Machine-learning estimates, not calculations

θ-Al2O3, first-neighbour pair formed by the Fe_Al substitutional defect and C occupying one Al site
functional: ML-predicted HSE06
remark: shallow levels aren't counted
E_C − ε(-1/-2): 1.55 eV

quartz-type GeO2, Nb on Ge's site next to Nb on Ge's site
functional: estimated HSE06
remark: shallow levels aren't counted
ε(+2/+1) measured down from the conduction band edge: 1.8 eV

zinc-blende GaP, extra Cl atom between lattice sites and the N interstitial on neighbouring sites
functional: ML-estimated HSE06
remark: shallow levels aren't counted
CBM-referenced depth of ε(+2/+1): 2.04 eV

monoclinic Ga2O3, complex of a S_O substitution and a N_i interstitial
functional: estimated HSE06
remark: shallow levels aren't counted
0/-1 level below the conduction band minimum: 1.42 eV

wurtzite GaN [P63mc], interstitial Be next to interstitial N
functional: surrogate HSE06
remark: shallow levels aren't counted
depth of the +2/+1 level below the CBM: 2.25 eV

crystalline InGaZnO4, with Ga and Zn ordered in rows, Cr interstitial beside substitutional Sr on the In sublattice
functional: ML-estimated HSE06
remark: shallow levels aren't counted
+2/+1 level below the conduction band minimum: 1.29 eV

hexagonal La2O3, interstitial Fe paired with the Hf_La substitutional defect at nearest-neighbour distance
functional: surrogate HSE06
remark: shallow levels aren't counted
transition level below conduction band (+1/-1): 0.51 eV

zinc-blende InP [F-43m], Y in place of one In atom paired with a C_i interstitial
functional: ML-estimated HSE06
remark: shallow levels aren't counted
distance of the 0/-1 level below the conduction band: 0.1 eV

bixbyite In2O3, Cu_In-F_i pair
functional: ML-HSE06
remark: shallow levels aren't counted
-1/-2 thermodynamic level below the CBM: 0.72 eV

bulk 2H-WS2, lithium replacing a tungsten atom next to an extra, interstitial hydrogen atom
functional: ML-predicted HSE06
remark: shallow levels aren't counted
E_C − ε(-1/-2): 0.89 eV

anatase TiO2, complex of As replacing an O atom and Ba in place of one Ti atom
functional: ML-HSE06
remark: shallow levels aren't counted
0/-1 thermodynamic level below the CBM: 0.94 eV

h-BN [P63/mmc], one Mo atom in place of a host B atom next to one F atom in place of a host N atom
functional: estimated HSE06
remark: shallow levels aren't counted
transition level below conduction band (+2/+1): 4.21 eV

beta-Si3N4, Sc on Si's site next to Sn on Si's site
functional: surrogate HSE06
remark: shallow levels aren't counted
transition level below conduction band (0/-1): 5.11 eV

2H-MoS2, complex of substitutional Ti on the Mo site and the Be-on-Mo substitution at nearest-neighbour separation
functional: ML-predicted HSE06
remark: shallow levels aren't counted
depth of the -2/-3 level below the CBM: 0.25 eV

cubic Sc2O3, Ta_Sc-N_i complex
functional: surrogate HSE06
remark: shallow levels aren't counted
0/-1 level below the conduction band minimum: 1.59 eV

Hf0.5Zr0.5O2 in hafnia's polar orthorhombic form, with Hf and Zr in alternate (001) planes, complex of a calcium atom occupying a hafnium site and substitutional phosphorus on the oxygen sublattice
functional: ML-estimated HSE06
remark: shallow levels aren't counted
transition level below conduction band (+5/+3): 3.91 eV